AlAs–GaAs0.75P0.25 heterointerface (substrate: GaP(001))
functional: ML-HSE06+SOC
remark: this method failed a lab check
electron barrier from the first layer into the second: 0.51 eV

Zn0.5Mg0.5S0.625Se0.375–Al0.6875Ga0.3125As0.5625P0.4375 heterointerface (substrate: GaAs(001))
functional: ML-HSE06+SOC
remark: this method failed a lab check
electron barrier from the first layer into the second: -0.10 eV

AlAs0.1875P0.8125–Zn0.625Cd0.375S heterointerface (substrate: GaAs(001))
functional: ML-HSE06+SOC
remark: this method failed a lab check
electron barrier from the first layer into the second: -0.04 eV

AlP0.8125Sb0.1875–In0.5Al0.5As0.25P0.75 heterointerface (substrate: In0.5Al0.5P(001))
functional: ML-HSE06+SOC
remark: this method failed a lab check
electron barrier from the first layer into the second: 0.39 eV

In0.75Ga0.25P–Hg0.375Zn0.625S0.25Te0.75 heterointerface (substrate: AlAs0.375Sb0.625(001))
functional: ML-HSE06+SOC
remark: this method failed a lab check
electron barrier from the first layer into the second: 0.02 eV

Al0.6875Ga0.3125P0.625Sb0.375–AlAs0.5P0.5 heterointerface (substrate: AlAs(001))
functional: ML-HSE06+SOC
remark: this method failed a lab check
electron barrier from the first layer into the second: -0.28 eV

Zn0.25Mg0.75S0.4375Te0.5625/AlSb on GaSb(001)
functional: ML-HSE06+SOC
remark: this method failed a lab check
electron barrier from the first layer into the second: 0.23 eV

In0.375Ga0.625As0.875Sb0.125–InAs0.8125P0.1875 heterointerface (substrate: In0.9375Ga0.0625As(110))
functional: ML-HSE06+SOC
remark: this method failed a lab check
electron barrier from the first layer into the second: 0.11 eV